Estimates for ideal, clean interfaces

Calculations on R-3m Bi(0001) on P-3m1 Mg3Sb2(0001) with surrogate r2SCAN+rVV10 (remark: this method failed a lab check: work of separation) yield an ideal work of separation (W_sep) of 0.58 J m-2.
Calculations on Immm V3B4(001) on R-3m Ti5Al2C3(0001) with surrogate r2SCAN+rVV10 yield an ideal work of separation (W_sep) of 4.31 J m-2.